Ca5La2Y5Nb4Cu4 [Cm] by ML-r²SCAN => intraband plasma frequency 1.67 eV
film of I4/mmm Rb$_{2}$CaH$_{4}$(001) on F$\bar{4}$3m gallium arsenide (111)A, lattice match 2 by ML-r2SCAN+rVV10 with HSE06 band edges => valence band step from the substrate to the film -2.63 eV
Fm-3m Rb2Te(110) on P42/mmc PtS(101) by ML-r2SCAN+rVV10 with HSE06 band edges => valence band step from the substrate to the film -0.58 eV
TmAgS$_{2}$ [I4$_{1}$md], at T = 300 K by ML-r2SCAN+rVV10 => phonon thermal conductivity of the isotopically pure crystal 1.35 W/(m·K)
ScPd$_{6}$Mg [P4/mmm] by ML-r²SCAN => bulk elastic modulus 151 GPa
InGaAs (81.25% In)/In$_{0.5}$Al$_{0.5}$As$_{0.5}$Sb$_{0.5}$ (substrate: InP(110)) by ML-HSE06 with spin–orbit coupling (remark: this method failed a lab check) => conduction band step from the first layer to the second layer 0.79 eV
MgPtS$_{3}$ [I$\bar{4}$3m], V$_\text{Pt}$ defect by ML-r2SCAN+rVV10 with HSE06 band edges (remark: further charges may be stable) => (1-/0) thermodynamic transition level above the valence band edge 1.39 eV
Fe$_{2}$TaZn (001) [Cm] by ML-r²SCAN => γ$_{surf}$ 1.75 J/m²
L21 MgNi$_{2}$Sn (110) by ML-r²SCAN => E$_{ad}$ of S using r²SCAN -2.16 eV
a-As$_{8}$Sb$_{19}$Te$_{11}$S$_{62}$ by ML-HSE06 (remark: a learned potential made the glass) => estimated E$_{g}$ excluding tail states 1.85 eV
Ti$_{4}$C$_{2}$As [Cmcm] by ML-r²SCAN => intraband plasma frequency 2.66 eV
Hg$_{2}$SO$_{4}$ [C2/c] by ML-r2SCAN+D4 => isotopically pure average lattice thermal conductivity at 300 K (r2SCAN, BTE) 1.42 W/(m·K)
Ca$_{2}$Ir$_{3}$Ge [Cm] by ML-r²SCAN => estimated VBM–CBM gap 0.00 eV
In0.75Al0.25As0.75Sb0.25/AlAs on Al0.75Ga0.25As(001) by ML-HSE06 with spin–orbit coupling (remark: this method failed a lab check) => valence band step from the second layer to the first layer 1.09 eV
amorphous 84TiO$_{2}$·16PbO by ML-r2SCAN+rVV10 (remark: a learned potential made the glass) => gravimetric density 4.88 g/cm^3
Mg$_{4}$Al$_{6}$O$_{12}$S [I$\bar{4}$3m] by ML-r²SCAN => G 45.4 GPa
CsBi$_{4}$SnO$_{2}$Te$_{2}$ (001) [P4/mmm] by ML-RPBE => adsorption energy of atomic oxygen at the GGA-RPBE level 1.35 eV
Tb2ReB6 [Pbam] by ML-r²SCAN (remark: 4f levels left out) => estimated VBM–CBM gap 0.00 eV
SmMnPtRhS$_{6}$ [I4$_{1}$/amd] by ML-r²SCAN => electron effective mass m* 0.83 mₑ
Al$_{2}$VSe$_{2}$S$_{2}$ [Cmcm] by ML-r2SCAN and r2SCAN+rVV10 => ε$_{s}$ 8.0
Na$_{2}$Y$_{2}$S$_{3}$O [P$\bar{1}$] by ML-r²SCAN (remark: without LO-TO splitting) => highest-frequency Γ mode without LO–TO splitting 471 cm-1
amorphous 76.2SiO$_{2}$·19Ta$_{2}$O$_{5}$·4.8MgO by ML-HSE06 (remark: a learned potential made the glass) => estimated gap with tail states 5.05 eV
diamond(111) with a nickel antimonide overlayer by ML-r²SCAN => interfacial energy σ 3.71 J/m²
Sc$_{4}$Ru$_{3}$Al (100) [Im$\bar{3}$m] by ML-r²SCAN => γ$_{surf}$ 1.88 J/m²
C$_{6}$H$_{6}$N$_{2}$OS$_{2}$ [P2$_{1}$] by ML-r2SCAN+rVV10 => hole effective mass m$_{p}$* 5.9 mₑ
K$_{2}$Ca$_{2}$SbP [P4mm], V$_\text{P}$ defect by ML-r2SCAN+rVV10 with HSE06 band edges (remark: further charges may be stable) => (1-/0) thermodynamic transition level above the valence band edge 2.23 eV
CoAl(110) on Ga2O3(010) (β-gallia structure) by ML-r2SCAN+rVV10 with HSE06 band edges => n-type Schottky barrier height 0.75 eV
Zn5Pt9Rh6Au4 [Cmcm] by ML-r²SCAN => electrical resistivity at 300 K 29.9 micro-ohm cm
film of Pn$\bar{3}$m silver oxide (110) on I$\bar{4}$2m silver zinc tin sulfide (001) by ML-r2SCAN+rVV10 with HSE06 band edges => valence band step from the substrate to the film 0.38 eV
bismuth oxybromide monolayer contacted by Ta$_{2}$Se by ML-r2SCAN+rVV10 with HSE06 band edges (remark: this method failed a lab check) => n-type Schottky barrier height -0.41 eV
KNbCl$_{2}$F$_{16}$ [R$\bar{3}$] by ML-HSE06 => optical dielectric constant 2.24
Pb$_{8}$Zr$_{4}$Ti$_{3}$GeO$_{24}$ [I4mm] by ML-r²SCAN => bulk elastic modulus 107 GPa